Machine-learning estimates, not calculations

monoclinic HfO2 [P21/c], Re on Hf's site next to interstitial F
functional: ML-HSE
association energy for neutral pair from neutral constituents (positive = bound): 2.76 eV